* huntite-type GdAl3B4O12: ML-r2SCAN+U and HSE06 maximum shear piezoelectric coefficient d 14.6 pC/N
* Cd2GeSiP4 in I-4: ML-r2SCAN+rVV10 and r2SCAN maximum shear piezoelectric coefficient d 3.04 pC/N
* Ga2HgSe4 in I-4, no. 82: ML-r2SCAN+rVV10 and r2SCAN maximum shear piezoelectric coefficient d 10.1 pC/N
* Be3MgTe4 in P-4m2, no. 115: ML-r2SCAN+rVV10 and PBEsol+U maximum shear piezoelectric coefficient d 2.96 pC/N
* Mg2BeSe3 in Cc: ML-r2SCAN+rVV10 and r2SCAN maximum shear piezoelectric coefficient d 4.6 pC/N
* BiMg2AgS4 in I-42m, no. 121: ML-r²SCAN maximum shear piezoelectric coefficient d 22.9 pC/N
* In2HgTe4 in I-4, no. 82: ML-r2SCAN+rVV10 and r2SCAN maximum shear piezoelectric coefficient d 11.8 pC/N
* ZnAg2SiSeS3 in Cm, no. 8: ML-r²SCAN maximum shear piezoelectric coefficient d 11.1 pC/N
* Ga3Ca3SbSi2O14 in P321, no. 150: ML-r²SCAN maximum shear piezoelectric coefficient d 16.3 pC/N
* BeZn2SiS4 in I-42m, no. 121: ML-r²SCAN maximum shear piezoelectric coefficient d 2.83 pC/N
* ordered Al2CTe0.5S0.5 in I-4, no. 82: ML-r²SCAN maximum shear piezoelectric coefficient d 2.75 pC/N
* InBiTeS2 in Cmc21: ML-r2SCAN+rVV10 and r2SCAN maximum shear piezoelectric coefficient d 54 pC/N
* ordered BaHg0.5Zn0.5Se2 in I-42m, no. 121: ML-r2SCAN+rVV10 and r2SCAN maximum shear piezoelectric coefficient d 16.4 pC/N
* La2Gd3Y15O30 in P1: ML-r²SCAN maximum shear piezoelectric coefficient d 0.45 pC/N
* SrTiSi2O7 in C2: ML-r²SCAN maximum shear piezoelectric coefficient d 15.2 pC/N
* CaMn2P4O14 in P1, no. 1: ML-r2SCAN+U and HSE06 maximum shear piezoelectric coefficient d 26.2 pC/N
* LaCaAsSe in R3m, no. 160: ML-r2SCAN+rVV10 and r2SCAN maximum shear piezoelectric coefficient d 3.6 pC/N
* ordered Mg0.5Zn0.5GeAs2 in I-4, no. 82: ML-r²SCAN maximum shear piezoelectric coefficient d 1.90 pC/N
* Au2SiSe3 in Cc, no. 9: ML-r²SCAN maximum shear piezoelectric coefficient d 16.5 pC/N
* In3CuP2S2 in Fmm2, no. 42: ML-r²SCAN maximum shear piezoelectric coefficient d 3.9 pC/N
* Ca2GeGd2O7 in P-421m, no. 113: ML-r²SCAN maximum shear piezoelectric coefficient d 18.2 pC/N
* Ca3Ga3SbSn2O14 in P321: ML-r²SCAN maximum shear piezoelectric coefficient d 15.8 pC/N
* CdAg4C2S7 in Cc, no. 9: ML-r²SCAN maximum shear piezoelectric coefficient d 24.1 pC/N
* AuTiO5 in Cm, no. 8: ML-r2SCAN+U+rVV10 and HSE06 maximum shear piezoelectric coefficient d 28.2 pC/N
* Nb2O5 in Cm: ML-r²SCAN maximum shear piezoelectric coefficient d 23.6 pC/N
* Au3TaO4 in P1: ML-r2SCAN+rVV10 and r2SCAN maximum shear piezoelectric coefficient d 15.9 pC/N
* Zn2OS in P-4m2, no. 115: ML-r²SCAN maximum shear piezoelectric coefficient d 8.3 pC/N
* La11Sc5O24 in P6422: ML-r²SCAN maximum shear piezoelectric coefficient d 2.24 pC/N
* MgAl4As4Se in R3m: ML-r²SCAN maximum shear piezoelectric coefficient d 1.17 pC/N
* Zn3NaCs2As3 in P1, no. 1: ML-r2SCAN+rVV10 and r2SCAN maximum shear piezoelectric coefficient d 9.4 pC/N
* Hf3Sb4O12 in I-43d, no. 220: ML-r²SCAN maximum shear piezoelectric coefficient d 5.5 pC/N
* CoSb3(PO4)6 in P1: ML-r2SCAN+U and HSE06 maximum shear piezoelectric coefficient d 2.27 pC/N